Task: estimate the ML-r²SCAN result for hexagonal Rb₃NaGe₂O₆ (space group P6₃22, No. 182).
Answer: r2SCAN-calculated ε_inf 2.70

Task: estimate the ML model of a learned potential result for amorphous Al42Mg31As16La11 oxide.
Answer: ρ 3.62 g/cc

Task: estimate the ML-r²SCAN result for orthorhombic Tc₆BC₃ (space group Cmme, No. 67).
Answer: shear modulus of elasticity 185 GPa

Task: estimate the ML-r²SCAN result for Zn2NiO3 (space group P42/mmc).
Answer: shear modulus of elasticity 44.9 GPa

Q: What does ML-r²SCAN+rVV10 with HSE06 band edges give for orthorhombic dimolybdenum carbide (111) deposited on γ-Li₃PO₄(100) (remark: this method failed a lab check)?
A: The Ec − EF at the interface is 3.06 eV.

Q: What does ML-r²SCAN give for monoclinic Fe₂SeS₃ (space group Pm, No. 6)?
A: The predicted bandgap is 0.99 eV.

Task: estimate the ML-r²SCAN result for monoclinic Ba₃B₆O₁₃H₂ (space group Pc, No. 7).
Answer: E_f -2.71 eV per atom

Task: estimate the ML-r²SCAN+D3 result for a-Ge–As–Sb (18 at.% Ge, 72 at.% As and 10 at.% Sb) (remark: a learned potential made the glass).
Answer: form. energy 0.00 eV per atom

Task: estimate the ML-r²SCAN+U result for orthorhombic W₄Fe₃LaO₁₈ (space group Pmm2, No. 25) (remark: without LO-TO splitting).
Answer: top zone-centre optical mode 981 cm⁻¹

Task: estimate the ML-r²SCAN result for tetragonal Ga₂RhOs (space group P4/mmm, No. 123).
Answer: K0 238 GPa

Task: estimate the ML-r²SCAN+rVV10 with HSE06 band edges result for the orthorhombic tin monosulfide (100)/β-YSF(0001) interface.
Answer: valence band step from YSF to SnS 1.84 eV

Task: estimate the ML-r²SCAN result for trigonal IrMgBa₂O₆ (space group P3̄m1, No. 164).
Answer: E_f -2.27 eV per atom